Approximate values: calculated results with some random noise added.

If approximate hybrid DFT (HSE06) is used for N replacing As or P at the interface of In0.5Ga0.5As grown on InP(001) (1.43×10¹⁴/cm²), the resulting energy at the P site in bulk InP relative to the main interface site is 0.0 eV.
For Cu(i) diffusion in HfZrO4 (hafnium zirconate) (Pc, no. 7, ordered ferroelectric, +1 charge state), we find the approximate hybrid DFT (HSE06) migration barrier E_m in the [1 0 0] direction to be about 1.12 eV.
Density functional theory with approximate r2SCAN+rVV10 with HSE06 band edges puts the ΔE_c (PbTe relative to Y2SiO5) for cubic PbTe (100) deposited on monoclinic Y2SiO5 (10-1) at about -2.58 eV.
Checked the approximate DFT (r2SCAN) E_b(sol–vac) (attraction positive) for migration of the Ti(Mo)–V(Mo) pair in Mo (molybdenum) and got about -0.14 eV.
For Y on Al's site next to interstitial O in α-Al2O3 (R-3c), approximate PBE0 gives the binding energy (Y(Al) (q = 0) + O(i) (q = 0) → (Y(Al)–O(i)) (q = 0), > 0 is attractive) as about 0.81 eV.
Approximate DFT (r2SCAN) predicts the segregation energy from bulk In0.5Ga0.5P for Be replacing Al, Ga or In at the interface of In0.5Al0.5P grown on (001) In0.5Ga0.5P (1.55×10¹⁴/cm²) to be about 0.01 eV.
Our approximate r2SCAN+rVV10 with HSE06 band edges estimate of the φ_Bp for the orthorhombic NiSi (001)/cuprite Cu2O (110) interface (remark: this method failed a lab check: a barrier's change between two metals on one substrate) is about 1.72 eV.
The entry for a C(O)-F(O) pair in HfO2 (hafnium(IV) oxide) (Pca21, no. 29) records the approximate hybrid DFT (HSE06) metastable (3+/4+) level's depth below the conduction band minimum as 3.6 eV.
Result for interstitial copper at the interface of GaAs grown on (001)-oriented germanium (1.55×10¹⁴/cm²) (remark: another sort of site lies lower), approximate DFT (r2SCAN) level, segregation energy from bulk GaAs: about -0.31 eV.
If approximate r2SCAN+rVV10 with HSE06 band edges is used for Mo0.5W0.5S2 on GeSe, the resulting ΔE_c (Mo0.5W0.5S2 relative to GeSe) is about -0.45 eV.
Approximate HSE06 + spin-orbit coupling | Al for Ge in plane 1 (site 3, with 2 Ti, 1 Ge and 2 Si as neighbours) at a contact of amorphous Ti0.33(Si,Ge)0.67 on Si0.5Ge0.5, sample 3 | segregation energy relative to the bulk | about -0.77 eV
For hexagonal AlN (10-10) on a monoclinic Y2GeO5 (20-1) substrate, the W_sep expected from approximate r2SCAN+rVV10 is 1.7 J/m^2.
If approximate hybrid DFT (HSE06) is used for the interface of GaP on Si(001), the resulting ΔE_v (GaP relative to Si) is -1.0 eV.
The (4-/2-) level relative to the valence band maximum obtained with approximate DFT (r2SCAN) for an O(i)-O(i) pair in hexagonal lanthanum sesquioxide (P-3m1, no. 164) is 0.87 eV.
We report the approximate DFT (r2SCAN) three-dimensional diffusion barrier (upper limit) for He(i) diffusion in BeO (beryllium monoxide) (P63mc, no. 186, wurtzite, neutral) as 1.97 eV.
Property: binding energy (B(C) (q = 0) + Ga(Si) (q = -1) → (B(C)–Ga(Si)) (q = -1), > 0 is attractive); system: B on C's site next to Ga on Si's site in 4H-SiC (P63mc); approximate DFT (r2SCAN) value: about 0.57 eV.
This section concerns a P(Si)-V(Si) pair in zinc-blende GeSi (chemically ordered alloy) (remark: P_Si–v_Si(-1) can rearrange into a lower defect; P_Si–v_Si can rearrange into a lower defect), whose (-/0) level relative to the valence band maximum in approximate DFT (r2SCAN) is about 0.34 eV.
For reference, the approximate r2SCAN+rVV10 with HSE06 band edges ΔE_v (MoSeS relative to WSTe) for WSTe on MoSeS (remark: unreliable, as it has next to no gap; this method failed a lab check: barrier for holes) is about -1.50 eV.
